Machine-learning estimates, not calculations

- 4H-carborundum, pair made of a Cu interstitial and Sc on the Si site: surrogate HSE (remark: shallow levels aren't counted) donor level (0/+) above E_v 0.19 eV
- beta-trisilicon tetranitride in P63/m, pair made of the N vacancy and Se on the N site: ML-HSE E_bind (energy cost of separating the pair) for (Se_N-V_N)′′ from Se_N′ + V_N′ 1.93 eV
- monoclinic gallia, pair made of a C interstitial and the O vacancy: ML-predicted HSE E_bind (energy cost of separating the pair) for E_F at midgap -0.06 eV
- elemental silicon, pair made of a Si interstitial and a H interstitial: ML-predicted HSE E_bind (energy cost of separating the pair) for (H_i-Si_i)^• from H_i^• + Si_i^× 2.53 eV
- c-boron nitride, pair made of a K interstitial and a H interstitial: ML-predicted HSE (remark: shallow levels aren't counted) transition level (0/2+) above E_v 3.14 eV
- polar orthorhombic hafnium dioxide in Pca21, pair made of K on the Hf site and Fe on the Hf site: ML-predicted HSE (remark: shallow levels aren't counted) double acceptor level (2-/-) above E_v 1.53 eV
- 2H-WS2 in P63/mmc, Sc on W's site next to interstitial H: ML-HSE E_bind (energy cost of separating the pair) for E_F at the VBM 1.06 eV
- wurtzite AlN in P63mc, Cd on Al's site next to O on N's site: estimated HSE (remark: shallow levels aren't counted) transition level (2-/0) above E_v 5.52 eV